These calculated values have been blurred a little, so none is exact.

In approximate DFT (r2SCAN), the migration barrier (along [1 -1 -1]) associated with S diffusing interstitially in TaLiO₃ (R3c, #161, rhombohedral, -2 charge state) (remark: In r2SCAN a form with the displaced host atom further from the guest, or the host further rearranged, lies up to 0.3 eV below the lowest compact form; The lowest form's or the saddle's largest moves, in the smaller cell and then in HSE06, add up to over 0.8 Å, so HSE06's value is less sure) is about 0.39 eV.
The partition energy (inside In0.5Al0.5As less inside InP) that approximate hybrid DFT (HSE06) assigns to Se incorporated on As or P sites at the In₀.₅Al₀.₅As/InP(001) heterojunction interface (1.43×10¹⁴ cm⁻²) is about 0.14 eV.
The approximate hybrid DFT (HSE06) value of the migration barrier (in all three dimensions) for Cr diffusing interstitially in CdTe (F-43m, #216, zinc-blende, +1 charge state, unpaired electrons: 5) (remark: The lowest form's or the saddle's largest moves, in the smaller cell and then in HSE06, add up to over 0.8 Å, so HSE06's value is less sure) is 0.39 eV.
Entry for the Al–N complex (AlHf–NO) in HfO₂ (Pca2₁, #29): approximate DFT (r2SCAN) transition level above valence band (+3/+1) = about 1.30 eV.
Here the transition level above valence band (+2/0) for Mg on Al's site next to interstitial H in α-Al2O3 (R-3c) is given by approximate hybrid DFT (HSE06) as 0.8 eV.
At the approximate hybrid DFT (HSE06) level, the binding energy (positive if they attract) (between neutral defects) for a vacancy of Si next to interstitial O in zinc-blende SiGe (F-43m, an ordered alloy) (remark: v_Si–O_i(0) can rearrange into a lower defect) is 1.11 eV.
In the approximate hybrid DFT (HSE06) description of V_{Ga}-mediated In_{Ga} diffusion in GaSb (F-43m, #216, zinc-blende, -3 charge state), the migration barrier (in all three dimensions) is 1.29 eV.
Turning to Sb substituting for Si in atomic layer 2 of the interface between amorphous Ti₀.₅₀Si₀.₅₀ and Si (site 3, coordinated by 2 Ti and 4 Si, sample 14), the approximate r²SCAN (VASP, relaxed, spin orbit: False) segregation energy from the bulk amounts to about -0.97 eV.
Evaluating the electron barrier from the first layer into the second for Ba0.5Ca0.5SnO3/Ba0.5Pb0.5HfO3 on Ba0.5Pb0.5HfO3(001) (remark: this method failed a lab check: barrier for electrons) with approximate dielectric-dependent hybrid+SOC gives about 1.80 eV.
If you need the segregation energy (from the interior of In0.25Ga0.75N) for Be in place of Ga or In at the interface of In0.25Ga0.75N on GaN(0001) (2.85×10¹⁴ per cm²), approximate hybrid DFT (HSE06) gives 0.10 eV.
Next is the C–Ta complex (CO–TaHf) in HfO₂ (Pca2₁, #29), where approximate PBE0 puts the transition level above valence band (+3/-1) at 3.00 eV.
What does approximate DFT (r2SCAN) give for the migration barrier (in all three dimensions) of Sn diffusing interstitially in MgO (Fm-3m, #225, rock-salt, +2 charge state)? 2.06 eV.
